All values below are estimates from a machine-learned model of what the named method would give, not calculations or measurements. Some random noise has been added.

For the best-site segregation energy (interface minus semiconductor interior) of Al (fcc) on Si(111) with the W_i defect at the interface (remark: an idealized interface), ML-estimated r2SCAN yields -2.8 eV.
For reference, the ML-estimated r2SCAN minimum segregation energy (interface minus semiconductor interior, at the most favourable site) for In substituting for Si at the plane of contact between Zr2Si (relaxed from COD 2310931) and Si(111) (remark: an idealized interface) is -1.3 eV.
If you need the bulk-to-interface segregation energy for the Al-on-Ge substitution at the plane of contact between Zr and Ge(111) (remark: an idealized interface), ML-estimated r2SCAN gives about -0.5 eV.
Going by ML-estimated r2SCAN, the segregation energy (best interface site versus semiconductor bulk, negative values favour pile-up) for substitutional Bi at the Pt2Si/Si(111) interface (remark: an idealized interface) should be -1.02 eV.
For a system consisting of the Zn-on-Si substitution at the junction of HfN (rock salt) and Si(111) (remark: an idealized interface), the ML-estimated r2SCAN energy of segregation (dopant at the optimal interface site minus dopant in the semiconductor) is -1.47 eV.
The short answer is that the ML-estimated r2SCAN segregation energy (dopant energy at the best interface site minus that inside the semiconductor) for Er on Si(001) with a single Zn atom replacing Si at the interface (remark: an idealized interface) is about -1.7 eV.
With exchange and correlation described by ML-estimated r2SCAN, the segregation energy (energy change on moving the dopant from inside the semiconductor to its most stable interface site) for the Mg-on-Ge substitution at the junction of Sc (hcp) and Ge(001) (remark: an idealized interface) is -1.7 eV.
The segregation energy obtained with ML-estimated r2SCAN for an extra Ru atom between lattice sites at the boundary between Ge(001) and a film of LaGa2 (remark: an idealized interface) is -2.7 eV.
For Sb substituting for Ge at the interface of Ge(110) with an overlayer of Yb (remark: an idealized interface), we find the ML-estimated r2SCAN best-site segregation energy (interface minus semiconductor interior) to be about -1.74 eV.
[ML-estimated r2SCAN] The segregation energy for interstitial Na sitting between the Ti2Pd (relaxed from COD 1522585) film and the Si(110) surface (remark: an idealized interface) is -1.6 eV.
In ML-estimated r2SCAN, the interfacial dopant segregation energy associated with the HfZn2/Si(110) interface with Al on the Si sublattice (remark: an idealized interface) is -1.4 eV.
